Estimated by a model fitted to DFT

hexagonal C(0001)/BaAg₅(112̄1) interface by surrogate r2SCAN+rVV10 => work of separation 0.5 J/m²
Tl(0001) on top of C(110) (diamond type) by surrogate r2SCAN+rVV10 (remark: this method failed its lab check) => work of separation 1.58 J/m²
Al(111)/Mo₃Ga(110) interface by surrogate r2SCAN+rVV10 => work of separation 4.64 J/m²
Ni₃P(110)/KMgF₃(100) interface by surrogate r2SCAN+rVV10 (remark: this method failed a lab check: work of separation) => work of separation 0.51 J/m²
LaCd(100)/LaSe(100) interface by surrogate r2SCAN+rVV10 => work of separation 1.13 J/m²
Ag₃AsS₄(010)/CaCd₂P₂(101̄1) interface by surrogate r2SCAN+rVV10 => work of separation 0.58 J/m²
P4/mbm RbAlF4(001) on R-3m SnSb2Te4(0001) by surrogate r2SCAN+rVV10 => work of separation 0.14 J/m²
Re(0001) on ZrO2(001) (tetragonal zirconia structure) by surrogate r2SCAN+rVV10 (remark: this method failed a lab check: a work of adhesion's change between two substrates) => work of separation 1.51 J/m²